| Crystal | Method | Remark | Static dielectric constant |
|---|---|---|---|
| amorphous Al78B19Sn3 oxide | ML-r2SCAN | a learned potential made the glass | 7.9 |
| amorphous Nb0.95Si0.05O2.475 | ML-r2SCAN | a learned potential made the glass | 22.6 |
| amorphous N64Zr36 oxide | ML-r2SCAN | a learned potential made the glass | 11.5 |
| amorphous La74Si26 oxide | ML-r2SCAN | a learned potential made the glass | 20.2 |